rhombohedral Ti5Tl3 (R-3, no. 148)
functional: ML-r²SCAN
estimated band gap Eg: 0.00 eV

AgHg2GaS4 (I-42m), N on S's site, in the growth that favours it most
functional: ML-r2SCAN with HSE06 band edges
remark: further charges may be stable
E_form (EF at midgap): 3.69 eV

tetragonal YIn3Te2(211) surface (I4/mmm, no. 139)
functional: ML-r2SCAN+rVV10
workfunction: 3.94 eV

cubic HfNiSn (F-43m, no. 216)
functional: ML-GW (G0W0 from HSE06)
estimated band gap Eg: 0.53 eV

triclinic MoAs4O12 (P-1, no. 2)
functional: ML-r2SCAN+U
estimated band gap Eg: 2.00 eV

Ca6MgGe5 (Cmmm)
functional: ML-r²SCAN
bulk modulus: 45.3 GPa

orthorhombic Mg2CdZnO4 (Pmn21, no. 31)
functional: ML-HSE
estimated band gap Eg: 3.20 eV

a-Y0.26Ta0.11N0.42H0.21 (mass density 2.367 g cm⁻³)
functional: ML-r²SCAN
remark: a learned potential made the glass
DC dielectric constant: 16.0

Os3Lu gate electrode on a-SiO2
functional: ML-r²SCAN
remark: a learned potential made the glass; this method failed a lab check
effective workfunction Φ_eff: 3.64 eV

amorphous Al85Si15 oxide
functional: ML-r2SCAN with HSE06's shift
remark: a learned potential made the glass; this method failed a lab check
estimated Tauc-plot optical bandgap: 5.75 eV

tetragonal Sr3Au2In (P4/mmm, no. 123)
functional: ML-r²SCAN
shear modulus of elasticity: 19.2 GPa

triclinic Ba3Ti2Mo2O13 (P-1, no. 2), neutral missing Ti atom (VTi), at the Ti-rich extreme
functional: ML-r²SCAN
formation enthalpy: 13.08 eV

monoclinic GeNbMnTe4 (P21, no. 4)
functional: ML-HSE
estimated band gap Eg: 0.03 eV

La0.5Y0.5ScO3/KTaO3 grown on SrTiO3(001)
functional: an ML model of a dielectric-dependent hybrid+SOC
remark: this method failed a lab check
conduction band discontinuity ΔEc (positive if higher in KTaO3): -2.78 eV

Li3PO4(010) (lithiophosphate structure) covered by CuPd(110)
functional: ML-r2SCAN+rVV10 with HSE06 band edges
Schottky barrier Φn: 4.63 eV

amorphous Ba79La21 oxynitride with 8% N
functional: ML-r2SCAN+rVV10
remark: a learned potential made the glass
gravimetric density: 5.57 g/cm^3

Ru3Re gate electrode on a-HfO2
functional: ML-r²SCAN
remark: a learned potential made the glass; this method failed a lab check
effective workfunction Φ_eff: 4.30 eV

monoclinic ordered Sn0.25Ge0.75S2 (P21/c, no. 14)
functional: ML-r²SCAN
bulk modulus: 16.0 GPa

amorphous SiO2/HfO2 with an oxide layer of 75% Ge and 25% Sr
functional: ML-r²SCAN
remark: a learned potential made the glass; this method failed a lab check; the HfO2 is largely crystalline
threshold voltage shift: -0.407 V

cubic Mn7In3N3(110) surface (Fm-3m, no. 225)
functional: ML-r²SCAN
surface energy σ: 1.09 J m-2

δ-Ni2Si(101) covered by cubic RbCaF3(110)
functional: ML-r2SCAN+rVV10
remark: this method failed a lab check
work of separation per unit area: 0.92 J m-2

tetragonal Na2SnTe (I4/mmm, no. 139)
functional: ML-r2SCAN+rVV10
estimated band gap Eg: 0.00 eV

a-Ti0.36Si0.27Ge0.23Y0.14O1.93
functional: ML-r2SCAN+rVV10
remark: a learned potential made the glass
gravimetric density: 3.66 g/cm^3

a-Si0.58Ta0.38Al0.04O2.17
functional: ML-HSE
remark: a learned potential made the glass
estimated electronic band gap taking tail states into account: 5.09 eV